# ML estimates for known or invented materials

crystal  symmetry  system  theory  remark  result
amorphous B$_{25.2}$Al$_{12.4}$La$_{2.4}$O$_{60}$  -  -  ML-r2SCAN+rVV10  a learned potential made the glass  mass density 2.63 g cm⁻³
CsCaHgBr$_{5}$  C2/c, no. 15  -  ML-r2SCAN+rVV10  -  formation energy from the elements -1.58 eV per atom
monolayer MoS$_{2}$ supported on Cd(10-10)  -  -  ML-r2SCAN+rVV10  -  work of adhesion W$_{adh}$ for rigid separation 0.44 J m-2
Pbca PdS2(001) on P6/mmm YSi2(10-10)  -  -  ML-r2SCAN+rVV10  this method failed a lab check  ideal work of separation 0.67 J m-2
Ce(001) on TiSi(210) (FeB structure)  -  -  ML-r2SCAN+rVV10  this method failed a lab check  ideal work of separation 2.66 J m-2
largely disordered PtTl/amorphous ZrO$_{2}$ interface  -  -  ML-r²SCAN  a learned potential made the glass  work of adhesion W$_{ad}$ for rigid separation 0.54 J m-2
amorphous Zr$_{22.1}$Y$_{13.5}$O$_{64.4}$  -  -  ML-r2SCAN with HSE06's shift  a learned potential made the glass; this method failed a lab check  estimated Tauc gap energy E$_{T}$ 5.20 eV
Bi3Th8  R-3m  (01-12) surface  ML-r²SCAN  -  surface energy γ 0.99 J m-2
Nb$_{4}$N$_{5}$/ZnS(001)  -  -  ML-r2SCAN with HSE06 band edges  this method failed a lab check  electron Schottky barrier 1.26 eV
ordered Ga$_{0.5}$Al$_{1.5}$O$_{3}$  Pc, no. 7  H$_{i}$ defect  an ML model of the study of a defect (r2SCAN, against HSE06's band edges)  further charges may be stable  defect formation energy at mid-gap under the most favorable growth conditions 1.39 eV
Ti$_{2}$Te$_{2}$O$_{5}$Cl$_{2}$  I4/mcm, no. 140  -  ML-HSE06  -  estimated band-gap energy 2.10 eV
amorphous antimony-tellurium-sulfur (27 at.% Sb, 64 at.% Te and 9 at.% S)  -  -  ML-r2SCAN+rVV10  a learned potential made the glass  ΔE$_{f}$ 0.01 eV per atom
tetragonal HfO$_{2}$(100) deposited on InGaP$_{2}$(100) [zincblende (110)]  -  -  ML-r2SCAN+rVV10  this method failed a lab check  ideal work of separation 1.03 J m-2
Sc$_{2}$Ti$_{4}$O$_{11}$  C2/c, no. 15  Ti$_{i}$ defect, in the growth that favours it most  ML-r2SCAN with HSE06 band edges  further charges may be stable  energy of defect formation with the Fermi level at the gap centre -2.72 eV
BaTiO3/K0.5Ag0.5TaO3 on SrTiO3(001)  -  -  an ML model of a dielectric-dependent hybrid+SOC  this method failed a lab check  electron barrier from the first layer into the second layer 0.21 eV
Sr₂AsBr  R-3m  neutral bromine monovacancy, Br-rich conditions  ML-r²SCAN  -  defect formation energy 4.31 eV